compound	method	density [g/cm³]
As$_{36}$Ge$_{31}$S$_{28}$Se$_{5}$ glass	an ML model of a learned potential	4.0
Si$_{0.84}$Al$_{0.16}$O$_{1.35}$N$_{0.38}$ glass	an ML model of a learned potential	2.5
amorphous Al65Sb35 oxynitride with 36% N	an ML model of a learned potential	4.1
Si$_{0.93}$Sc$_{0.07}$O$_{1.09}$N$_{0.59}$ glass	an ML model of a learned potential	2.6